Surrogate-model predictions

Calculations on W on the Hf sublattice and Si at a site normally held by O side by side in monoclinic HfO2 (space group P21/c) with ML-estimated HSE06 (remark: shallow levels aren't counted) yield a transition level above valence band (+6/+4) of 2.07 eV. Calculations on the N_Si-Ru_C complex in 4H-SiC with ML-HSE06 (remark: shallow levels aren't counted) yield a location of ε(+1/0) above the valence band edge of 2.24 eV.